Surrogate-model predictions

P6/mmm AlB2(0001) on Pnnm CuSe2(001) | surrogate r2SCAN+rVV10 | work of separation 2 J/m²
Pnma Pt3Ge2(001) on I4/mmm Pt2Si(100) | surrogate r2SCAN+rVV10 | work of separation 2.3 J/m²
Ta$_{3}$B$_{2}$(111) on top of ScVO$_{4}$(101) | surrogate r2SCAN+rVV10 (remark: this method failed a lab check: work of separation) | work of separation 2.2 J/m²
Ni$_{3}$Se$_{2}$(10$\bar{1}$1) on top of NaScO$_{2}$(10$\bar{1}$1) | surrogate r2SCAN+rVV10 (remark: this method failed a lab check: work of separation) | work of separation 0.6 J/m²
Fd-3m NdPt2(110) on P42/mnm IrO2(101) | surrogate r2SCAN+rVV10 | work of separation 3.5 J/m²
La(001) on BaO-terminated cubic perovskite-type BaZrO$_{3}$(001) | surrogate r2SCAN+rVV10 (remark: this method failed a lab check: a work of adhesion's change between two substrates) | work of separation 1.1 J/m²
La(001) on lithium metasilicate-type Li$_{2}$SiO$_{3}$(100) | surrogate r2SCAN+rVV10 (remark: this method failed a lab check: a work of adhesion's change between two substrates) | work of separation 0.7 J/m²
HoTl(100) on top of Zr$_{3}$Te(100) | surrogate r2SCAN+rVV10 | work of separation 2.6 J/m²
PtTe$_{2}$(0001) on top of V$_{3}$Ge(100) | surrogate r2SCAN+rVV10 | work of separation 2.1 J/m²
MnIr(112) on top of TiRe(100) | surrogate r2SCAN+rVV10 | work of separation 4.9 J/m²
PtSi(100) on top of VB$_{2}$(10$\bar{1}$2) | surrogate r2SCAN+rVV10 | work of separation 3.3 J/m²
Ti$_{2}$O(10$\bar{1}$0) on top of Ta$_{2}$N(10$\bar{1}$0) | surrogate r2SCAN+rVV10 | work of separation 4.6 J/m²